Learned estimates of DFT results for known or invented materials (not calculations)

[ML-r2SCAN+rVV10] orthorhombic calcium zirconate (100) on a tetragonal CsAgO (110) substrate: interface dipole = 2.6 eV
[ML-r2SCAN shifted to the HSE06 gap] Ba2Sr3Gd5Al5O20 (P-62m, #189): refractive index at 589 nm (along c) = 1.9